Surrogate-model predictions

When W₂C (010) (Pbcn) on a LuIr₂ (111) (Fd-3m) substrate is calculated with surrogate r2SCAN+rVV10, the work of separation is 4.82 J m-2. When Pnna SnWO4(010) on I-42d CuAlS2(110) is calculated with surrogate r2SCAN+rVV10, the work of separation is 0.46 J m-2. When Ni₅Ge₃ (110) (C2) on a Nb₃Te (100) (Pm-3n) substrate is calculated with surrogate r2SCAN+rVV10, the work of separation is 3.75 J m-2. We ran surrogate r2SCAN+rVV10 on TaTe₄ (100) (P4/mcc) on a Ti₃AlC (100) (Pm-3m) substrate and found that its work of separation is 1.52 J m-2. We ran surrogate r2SCAN+rVV10 on Ru(0001) on N-ended Ti3AlN(001) (antiperovskite structure) (remark: this method has passed no lab check, and failed one on pairs that react) and found that its work of separation is 4.51 J m-2. When P42/mnm GeO2(110) on Pa-3 ZnSe2(110) is calculated with surrogate r2SCAN+rVV10, the work of separation is 1.02 J m-2. When Ta₃Al₂C (110) (P4₁32) on a TmAu (110) (Pm-3m) substrate is calculated with surrogate r2SCAN+rVV10, the work of separation is 3.07 J m-2. When I4/mmm Pt2Si(100) on I4/mcm Cr5B3(001) is calculated with surrogate r2SCAN+rVV10, the work of separation is 4.63 J m-2. We ran surrogate r2SCAN+rVV10 on Mo₃Ge (100) (Pm-3n) on a ScAs (100) (Fm-3m) substrate and found that its work of separation is 2.04 J m-2. When InP (110) (F-43m) on a CsBr (100) (Pm-3m) substrate is calculated with surrogate r2SCAN+rVV10, the work of separation is 0.45 J m-2. We ran surrogate r2SCAN+rVV10 on TiN (100) (Fm-3m) on a XeF₂ (101) (I4/mmm) substrate (remark: this method failed a lab check: work of separation) and found that its work of separation is 3.45 J m-2. When R-3m PtCoO2(0001) on P21/c TaON(100) is calculated with surrogate r2SCAN+rVV10 (remark: this method failed a lab check: work of separation), the work of separation is 2.75 J m-2. When I-42d CuInS2(101) on R-3m NaErS2(0001) is calculated with surrogate r2SCAN+rVV10, the work of separation is 0.37 J m-2. We ran surrogate r2SCAN+rVV10 on SiS₂ (010) (Ibam) on a Si (110) (Fd-3m) substrate and found that its work of separation is 0.21 J m-2. We ran surrogate r2SCAN+rVV10 on YNi₂ (100) (Fd-3m) on a Rb₂Se₃ (010) (Cmc2₁) substrate (remark: this method failed a lab check: work of separation) and found that its work of separation is 2.33 J m-2. We ran surrogate r2SCAN+rVV10 on YRh₂ (100) (Fd-3m) on a LaAlO₃ (11-20) (R-3c) substrate (remark: this method failed a lab check: work of separation) and found that its work of separation is 1.74 J m-2. When ThTe (110) (Pm-3m) on a ScPt (110) (Pm-3m) substrate is calculated with surrogate r2SCAN+rVV10, the work of separation is 1.79 J m-2. We ran surrogate r2SCAN+rVV10 on Fm-3m Pb(111) on P4/mbm Hf3Si2(100) and found that its work of separation is 2.08 J m-2. We ran surrogate r2SCAN+rVV10 on Ta (100) (Im-3m) on a Si₂CN₄ (100) (Aea2) substrate (remark: this method failed a lab check: work of separation) and found that its work of separation is 2.74 J m-2. We ran surrogate r2SCAN+rVV10 on NdCd (110) (Pm-3m) on an In (110) (I4/mmm) substrate and found that its work of separation is 1.55 J m-2. We ran surrogate r2SCAN+rVV10 on P63/mmc Ru(0001) on I4/mmm TiGa3(001) and found that its work of separation is 4.5 J m-2. When Tl (0001) in contact with C54-structured TiSi₂ (010) is calculated with surrogate r2SCAN+rVV10 (remark: this method has passed no lab check, and failed one on pairs that react), the work of separation is 1.23 J m-2. When HfO₂ (010) (Pbca) on a CsGeI₃ (11-20) (R3m) substrate is calculated with surrogate r2SCAN+rVV10, the work of separation is 0.55 J m-2. When IrGe (001) (Pnma) on a TaS₂ (0001) (P6₃/mmc) substrate is calculated with surrogate r2SCAN+rVV10, the work of separation is 1.13 J m-2.